Surrogate-model predictions

1. Fm-3m MgS(100) on Fm-3m Ar(100): ML-estimated r²SCAN+rVV10 work of separation 0.2 J/m²
2. PdTe(10-10) grown on CuGaSe2(101): ML-estimated r²SCAN+rVV10 (remark: this method failed a lab check: work of separation) work of separation 0.5 J/m²
3. Hf3Ge(100) grown on Cu2ZnGeSe4(001): ML-estimated r²SCAN+rVV10 (remark: this method failed a lab check: work of separation) work of separation 2.7 J/m²
4. TiNiSn(110) grown on NdAlO3(11-20): ML-estimated r²SCAN+rVV10 work of separation 1.8 J/m²
5. Li(111) grown on VN(100): ML-estimated r²SCAN+rVV10 work of separation 1.7 J/m²
6. SrTl(100) grown on β-W(100): ML-estimated r²SCAN+rVV10 work of separation 2.7 J/m²
7. P63mc MoN(10-10) on Pm-3m ScAl3(100): ML-estimated r²SCAN+rVV10 work of separation 3.4 J/m²
8. KMgF3(100) grown on Si3Ge(110) [diamond structure (100)]: ML-estimated r²SCAN+rVV10 work of separation 0.5 J/m²
9. Ti(10-10) grown on Lu(10-11): ML-estimated r²SCAN+rVV10 work of separation 3.2 J/m²
10. Pd4S(100) grown on tetragonal BaTiO3(110): ML-estimated r²SCAN+rVV10 (remark: this method failed a lab check: work of separation) work of separation 1.2 J/m²
11. Fm-3m ZrB12(100) on R-3m B6O(01-12): ML-estimated r²SCAN+rVV10 (remark: this method failed a lab check: work of separation) work of separation 4.2 J/m²
12. R-3m CaGa2As2(10-14) on Fd-3m Si(100): ML-estimated r²SCAN+rVV10 work of separation 1.3 J/m²
13. P213 RhSi(100) on P4mm BaTiO3(100): ML-estimated r²SCAN+rVV10 (remark: this method failed a lab check: work of separation) work of separation 1.6 J/m²
14. C2/m CoGe(001) on Fd-3m LaRh2(100): ML-estimated r²SCAN+rVV10 work of separation 3.3 J/m²
15. MnGa(001) grown on ZrTe(10-10): ML-estimated r²SCAN+rVV10 work of separation 1.8 J/m²
16. Fm-3m Al(111) on Fm-3m Cu(110): ML-estimated r²SCAN+rVV10 work of separation 3.2 J/m²
17. TaNi3(100) grown on ZrNi3(10-10): ML-estimated r²SCAN+rVV10 work of separation 4.9 J/m²
18. Pm-3m TmIn3(100) on Pm-3m MgPd(100): ML-estimated r²SCAN+rVV10 work of separation 3.1 J/m²
19. ZnGa2Te4(100) grown on GaTe(20-1): ML-estimated r²SCAN+rVV10 work of separation 0.2 J/m²
20. Fm-3m Ca(100) on P6/mmm AlB2(0001): ML-estimated r²SCAN+rVV10 work of separation 2.6 J/m²
21. Ba3SnO(100) grown on ThOS(001): ML-estimated r²SCAN+rVV10 (remark: this method failed a lab check: work of separation) work of separation 1.2 J/m²
22. FeB(001) grown on Pt2Si3(0001): ML-estimated r²SCAN+rVV10 work of separation 2.9 J/m²
23. YH2(111) grown on Sr2NBr(10-14): ML-estimated r²SCAN+rVV10 (remark: this method failed a lab check: work of separation) work of separation 0.5 J/m²
24. HoS(100) grown on K2S3(100): ML-estimated r²SCAN+rVV10 (remark: this method failed a lab check: work of separation) work of separation 0.7 J/m²